Estimated by a model fitted to DFT

ML-HSE06 gives Mn occupying one B site and one Cl atom in place of a host N atom on neighbouring sites in BN in F-43m a fixed-charge binding energy for Cl_N(+2) + Mn_B(-1) → Cl_N–Mn_B(+1) of 2.43 eV.

ML-HSE06 predicts that Sn substituting for Ti paired with the N_O substitutional defect at nearest-neighbour distance in rutile TiO2 has a binding energy (positive if they attract) (between neutral defects) of -0.04 eV.

surrogate HSE06 gives the In_Ga substitutional defect immediately neighbouring the Fe interstitial in wurtzite GaN a binding energy (positive if they attract) (In_Ga(0) + Fe_i(+3) → In_Ga–Fe_i(+3)) of -0.04 eV.

estimated HSE06 gives Te occupying one O site immediately neighbouring a single F interstitial in α-quartz GeO2 in P3121 a complex binding energy for total charge +3 of 2.6 eV.

estimated r2SCAN gives the interstitial B atom in the -3 charge state in polar orthorhombic HfO2 a diffusion barrier of 1.35 eV.

estimated HSE06 predicts that a complex of a Li interstitial and a Mn interstitial in θ-Al2O3 in C2/m has a charge-neutral pair binding energy of 1.32 eV.

estimated HSE06 gives the first-neighbour pair formed by an interstitial Na atom and substitutional Cl on the C site in 3C-SiC a binding energy (positive if they attract) (between neutral defects) of 0.36 eV.

ML-predicted HSE06 predicts that the first-neighbour pair formed by a single Ge vacancy and a single O atom replacing Si in zinc-blende SiGe (an ordered alloy) has a pair binding energy for a Fermi level at the valence band's top of 2.11 eV.

estimated r2SCAN predicts that the interstitial La atom with charge +3 in CdTe (zinc-blende) has a migration barrier of 1.14 eV.

estimated HSE06 gives the nearest-neighbour configuration of substitutional Al on the C site and the O interstitial in diamond a pair binding energy (Al_C(-1) + O_i(-2) → Al_C–O_i(-3)) of 0.01 eV.

ML-predicted HSE06 gives Cl in place of one N atom paired with a Si vacancy in Si2N2O in Cmc21 (remark: shallow levels aren't counted) a +1/0 level, VBM-referenced of 2.3 eV.

ML-predicted r²SCAN gives vanadium interstitial migration in ZrO2 (zirconia) in P2_1/c, no. 14 (monoclinic, charge state +1) a migration barrier of 2.53 eV.